Values estimated by a neural network for materials that may not exist (not simulated directly)

Calculations on RbNa2As (Fm-3m) with ML-r2SCAN+rVV10 yield a vibrational free energy F<sub>vib</sub> at T = 600 K of -216 meV per atom. With ML-DFT-r2SCAN, we obtain for monoclinic Nb<sub>2</sub>RuZnO<sub>8</sub> (P2) a vibrational free energy F<sub>vib</sub> at T = 600 K of -40 meV per atom. With ML-DFT-r2SCAN, we obtain for LaGe (R-3m) a vibrational free energy F<sub>vib</sub> at T = 600 K of -210 meV per atom. With ML-DFT-r2SCAN, we obtain for CaAl2GeO6 (Cc) a vibrational free energy F<sub>vib</sub> at T = 600 K of -7 meV per atom. With ML-DFT-r2SCAN, we obtain for Ti3SiNi2O10 (P42/mbc) a vibrational free energy F<sub>vib</sub> at T = 600 K of -15 meV per atom. Calculations on monoclinic Co<sub>2</sub>Ac<sub>2</sub>Rb<sub>10</sub>Se<sub>10</sub>O (P2<sub>1</sub>/m) with ML-r2SCAN+rVV10 yield a vibrational free energy F<sub>vib</sub> at T = 600 K of -238 meV per atom. Calculations on orthorhombic Sc<sub>3</sub>Mg<sub>3</sub>Li<sub>3</sub>SeO<sub>11</sub> (Cmc2<sub>1</sub>) with ML-r2SCAN+rVV10 yield a vibrational free energy F<sub>vib</sub> at T = 600 K of -23 meV per atom. With ML-DFT-r2SCAN, we obtain for orthorhombic UScS<sub>3</sub> (Cmcm) a vibrational free energy F<sub>vib</sub> at T = 600 K of -130 meV per atom.